Machine-learning estimates, not calculations

ML-predicted HSE06 predicts that the Lu_Hf-Mn_Hf complex in polar orthorhombic HfO2 (remark: shallow levels aren't counted) has a ε(0/-1) − E_V of 1.43 eV.

ML-HSE06 gives a complex of B on the Si site and a Sc atom occupying a Si site in α-quartz SiO2 (remark: shallow levels aren't counted) a +1/0 charge-state transition energy above the VBM of 0.38 eV.

surrogate HSE06 predicts that Fe on the Ga sublattice next to B at a site normally held by Ga in β-Ga2O3 [C2/m] (remark: shallow levels aren't counted) has a +1/0 charge-state transition energy above the VBM of 0.8 eV.